Formula  Symmetry  Functional  Remark  Result
non-crystalline ZnMgOx (Zn:Mg = 81:19)  -  ML-r²SCAN  a learned potential made the glass  static dielectric constant 11.4
Na₂Mo₇N₁₂  Cm, monoclinic  ML-r²SCAN  -  bulk modulus 168 GPa
Na₂NiMn₃O₈  P4₃32, cubic  ML-HSE  -  estimated band gap 3.26 eV
RbCd₃Cl₇·4H₂O  P2₁/m, monoclinic  ML-r2SCAN+rVV10  -  hole mass 3.9 m_e
SrZnSi  P6₃/mmc, hexagonal  ML-r²SCAN  -  plasma frequency 1.66 eV
Ga₂AlS₄  P6₃/mmc, hexagonal  ML-r2SCAN+rVV10  -  mean electron mass 0.65 m_e
CaMg2Zn3Sn3F18  Cm  ML-r2SCAN+U  without LO-TO splitting  top optical phonon 531 cm-1
Pnma SrY₂O₄ (100) on a P3₁21 BiPO₄ (0001) substrate, lattice match 3  -  ML-r2SCAN+rVV10 with HSE06 band edges  -  valence offset (film less substrate) 0.67 eV